Estimates, from a fitted model

For each compound: ML-estimated bandgap [eV]; ML-estimated average volume per atom [Å³]; ML-estimated high-frequency dielectric constant; ML-estimated rigidity modulus [GPa]; ML-estimated static dielectric constant
Cs2AgBiI0.61Cl5.39 2.62 32.8 4.1 9 11.9
Cs0.33Cu1.67CdGeS4 2.11 21.2 6.1 25 9.7
KYb0.96Ti0.04F4 5.19 15.17 2.0 27 7.8
Cs0.1Rb0.9Br 6.87 41.4 2.3 6.5 4.88
RbGdCuHgSe4 1.29 27.0 7.2 17 14.7
Ga0.75Sb1.25Se0.15 0.66 28.1 15 26 19.1
KSmGdScS5 2.15 24.2 5.8 29 17.0
La0.75Lu0.25MnO3 1.30 12.02 5.7 71 18.2
CeAs2H2CO6 3.42 13.22 3.1 22 7.9
K2HfCl4I2 3.31 32.9 3.2 7.5 8.3
GeS0.62Se0.38 1.41 21.3 12 22 20.7
Li2PtI6 1.20 31.8 6.2 8 9.0
Bi2TeI2O11 3.16 14.96 4.9 27 21.8
SrHgHfS4 2.43 24.1 6.1 25 19.8
BaNaGa4PSe9 2.42 26.1 6.1 17 11.5
B0.04Ge0.96 0.57 21.7 17 46 17.3